These calculated values have been blurred a little, so none is exact

When the B_{C}-B_{Si} complex in β-SiC is calculated with approximate HSE06, the binding energy for B_{C}^- + B_{Si}^- → (B_{C}–B_{Si})^2- (positive means attraction) is -0.41 eV.
When the Ge_{Ga}-O_{i} complex in monoclinic Ga2O3 is calculated with approximate HSE06, the binding energy for neutral defects (positive means attraction) is 1.48 eV.